Formula & Symmetry & Case & Method & Remark & Result \\
\hline
Rb2PO3 & P-1 & - & ML-DFT-r2SCAN & - & electron effective mass 0.73 m_e \\
Ti3Al2 (100) surface & I4/mmm & - & ML-DFT-r2SCAN & - & surface energy 1.93 J/m2 \\
Ti3Te & Cm & migration of the Ti vacancy, path: the easiest & ML-r2SCAN on a learned potential's paths & - & migration barrier 0.94 eV \\
YCu2ScTe4 & P3m1 & interstitial H & an ML model of the study of a defect (r2SCAN, against HSE06's band edges) & further charges may be stable & defect's formation energy in mid-gap, under the growth that favours it 1.42 eV \\
RuAs3O9 & P-1 & - & ML-DFT-r2SCAN & without LO-TO splitting & highest zone-center phonon 938 cm-1 \\
Zr3Mn4Si4 & Immm & - & ML-DFT-r2SCAN & - & plasma frequency 1.88 eV \\
Ru9Zn7Sb8 & Fm-3m & - & ML-DFT-r2SCAN & - & formation energy -0.17 eV/atom \\
Zr4MoC4 & I4/m & - & ML-r2SCAN, quasi-harmonic to first order & - & mean linear thermal expansion at 300 K by r2SCAN 5.5 10⁻⁶/K \\
AgIn(IO3)4 & P-1 & - & ML-r2SCAN+rVV10 & - & hole mass 10.2 m_e \\
amorphous As14Bi20Se66 & - & - & ML-r2SCAN+rVV10 & a learned potential made the glass & Young's modulus 18.2 GPa \\
Cd2In3O7 & C2/m & (31-1) surface & ML-DFT-r2SCAN & - & work function 5.66 eV \\
Cs2Ni(NO3)4 & P-1 & Cs antisite on the Ni site & ML-DFT-HSE06 & further charges may be stable & transition level above valence band (+1/0) 0.92 eV \\
Al5B3C6 (33-1) surface & Cm & - & ML-DFT-r2SCAN & - & surface energy 1.57 J/m2 \\
InP/ZnxMg1−xSe (x = 0.9375) heterostructure, (001) orientation, at the in-plane lattice constant of InP & - & - & ML-HSE06 + SOC & this method failed a lab check & electron barrier from the first layer into the second 0.32 eV \\
amorphous As58Sb13Se29 & - & - & an ML model of a learned potential & - & density 4.73 g/cm³ \\
La3Zr4Ni4 & Immm & - & ML-DFT-r2SCAN & - & estimated band gap 0.00 eV \\
Zr4Co3Si10Ni3 & P4/mbm & - & ML-DFT-r2SCAN & - & bulk modulus 176 GPa \\
CdxMg1−xSe (x = 0.0625)/In0.9375Ga0.0625As0.25P0.75 heterostructure, (001) orientation, at the in-plane lattice constant of InP & - & - & ML-HSE06 + SOC & this method failed a lab check & electron barrier from the first layer into the second -0.82 eV \\
film of NdCd (111) (Pm-3m) on MgO (100) (Fm-3m) & - & - & ML-r2SCAN+rVV10 with HSE06 band edges & this method failed a lab check; 4f levels left out & electron barrier 2.10 eV \\
SmRuGeAl2 & I4mm & - & ML-DFT-r2SCAN & 4f levels left out & estimated band gap 0.00 eV \\
crystalline Hf3WC4 on an amorphous HfSiO4 substrate & - & - & ML-DFT-r2SCAN & a learned potential made the glass; this method failed a lab check & effective work function 4.24 eV \\
Ca6CrRuN6 (0001) surface & R3 & - & ML-DFT-r2SCAN & - & work function 2.56 eV \\
LaScIn2O6 & Pba2 & - & ML-DFT-r2SCAN & without LO-TO splitting & highest zone-center phonon 654 cm-1 \\
Sn2MoO6 & Pc & - & ML-DFT-HSE06 & - & estimated band gap 1.35 eV \\